Estimates from a network trained on simulations for materials that may not exist

Calculations on the Os(10-10)/monolayer α-In2Se3 (octahedral In down) junction with ML-r²SCAN+rVV10 with HSE06 band edges (remark: this method failed a lab check) yield a Schottky barrier height for electrons of 0.01 eV.
With ML-r²SCAN with HSE06 band edges, we obtain for C vacancy in NaC2O2 in C2/m (in the growth that favours it most) (remark: further charges may be stable) an E_form (EF at midgap) of 0.82 eV.